Estimates, from a fitted model

ML-estimated hardness [GPa]:
Co5B2 is 11.7
R-3m Cd2Ge2Li2Sr is 2.60
Sn₂AgDy₃Se₉ is 2.43
Fe2WB4 is 17.5
MoAsS is 6.2
Fe₂N₃ is 7.0
Ti₀.₈₁₁₈Ge₀.₀₀₈₂Ta₀.₁Al₁.₀₈ is 4.54
Ga6Fe13Si11 is 9.3
GdGaSb₂O₈ is 9.0
AuBiS is 1.25
NiNa₆Te₄ is 1.34
PtWSi is 10.4
B₂Ir₅Si is 12.5
H₂SeB is 1.36
ZnCu₂Si₀.₄Sn₀.₆S₄ is 3.53
Lu₀.₆Dy₀.₄Al₂ is 4.34
Ag₃S₂ is 0.453
R-3c Mg21Pd25 is 3.07
CuErSrO₃ is 5.6
PrB₂ is 11.6
Yb₀.₇₉₅₄In₀.₀₂₄₆Er₀.₁Al₁.₀₈ is 3.16